Estimated by a model fitted to DFT

Cr_i diffusion in 4H-silicon carbide (P6_3mc, no. 186) (+3 charge state) was studied in estimated r2SCAN meta-GGA, where its migration barrier equals 3.07 eV.

Hf_i diffusion in cuprite cuprous oxide (Pn-3m, no. 224) (+4 charge state) was studied in ML-HSE06 hybrid DFT, where its migration barrier equals 1.21 eV.

Diffusion of the Cl_C-Va_C complex in diamond-cubic carbon (Fd-3m, no. 227) (+1 charge state) was studied in ML-estimated r2SCAN meta-GGA, where its migration barrier equals 7.38 eV.

Within ML-predicted r2SCAN meta-GGA, Al_i diffusion in zircon-type ZrSiO4 (I4_1/amd, no. 141) (+1 charge state) is found to have a migration barrier of 1.3 eV.

Within ML-estimated HSE06 hybrid DFT, Pd_i diffusion in monoclinic hafnium oxide (P2_1/c, no. 14) (neutral) is found to have a migration barrier of 2.35 eV.

Mo_i diffusion in bixbyite scandium oxide (Ia-3, no. 206) (+2 charge state) was studied in ML-predicted HSE06 hybrid DFT, where its migration barrier equals 2.18 eV.

Diffusion of the Ta_Al-Va_Al complex in corundum alumina (R-3c, no. 167) (-1 charge state) was studied in ML-HSE06 hybrid DFT, where its migration barrier equals 2.73 eV.

Within ML-estimated r2SCAN meta-GGA, Pt_i diffusion in rhombohedral yttrium oxyfluoride (R-3m, no. 166) (neutral) is found to have a migration barrier of 1.49 eV.

Diffusion of the Sn_Zn-Va_Zn complex in zinc selenide (neutral) was studied in ML-predicted r2SCAN meta-GGA, where its migration barrier equals 1.66 eV.

Within surrogate r2SCAN meta-GGA, Ti migration by the interstitial mechanism in InP (F-43m) (zinc-blende, charge +3) is found to have a migration barrier of 1.6 eV.

Within estimated HSE06 hybrid DFT, S_i diffusion in aluminum arsenide (neutral) is found to have a migration barrier of 1.19 eV.

Within ML-predicted r2SCAN meta-GGA, Au_i diffusion in β-gallium oxide (C2/m, no. 12) (+3 charge state) is found to have a migration barrier of 1.07 eV.

Diffusion of the Nb_Ca-Va_Ca complex in fluorite-type calcium fluoride (Fm-3m, no. 225) (-1 charge state) was studied in ML-predicted HSE06 hybrid DFT, where its migration barrier equals 2.57 eV.

Ag_i diffusion in bixbyite indium oxide (Ia-3, no. 206) (+2 charge state) was studied in ML-r2SCAN meta-GGA, where its migration barrier equals 0.77 eV.

Within estimated HSE06 hybrid DFT, Mn_i diffusion in aluminum nitride (+2 charge state) is found to have a migration barrier of 1.83 eV.

Within estimated r2SCAN meta-GGA, diffusion of the N_P-Va_P complex in gallium phosphide (-1 charge state) is found to have a migration barrier of 2.63 eV.

Within surrogate r2SCAN meta-GGA, La_i diffusion in zinc-blende boron nitride (F-43m, no. 216) (+3 charge state) is found to have a migration barrier of 2.92 eV.

Ge_i diffusion in orthorhombic yttrium fluoride (Pnma, no. 62) (+2 charge state) was studied in ML-predicted r2SCAN meta-GGA, where its migration barrier equals 1.49 eV.

Within surrogate r2SCAN meta-GGA, He_i diffusion in cadmium telluride (neutral) is found to have a migration barrier of 0.62 eV.

Cd_i diffusion in β-silicon nitride (P6_3/m, no. 176) (neutral) was studied in ML-estimated HSE06 hybrid DFT, where its migration barrier equals 0.08 eV.

B_i diffusion in rutile germanium dioxide (P4_2/mnm, no. 136) (+1 charge state) was studied in ML-predicted r2SCAN meta-GGA, where its migration barrier equals 1.5 eV.

Within ML-estimated r2SCAN meta-GGA, P migration by the interstitial mechanism in TiO2 (P42/mnm) (rutile, charge +1) is found to have a migration barrier of 1.1 eV.

Au migration by the vacancy mechanism in TiC (Fm-3m) (rock-salt, on C's site, paired with a vacancy of C) was studied in ML-predicted r2SCAN meta-GGA, where its migration barrier equals 4.58 eV.

Within ML-HSE06 hybrid DFT, diffusion of the Sc_Be-Va_Be complex in wurtzite beryllium oxide (P6_3mc, no. 186) (-1 charge state) is found to have a migration barrier of 2.26 eV.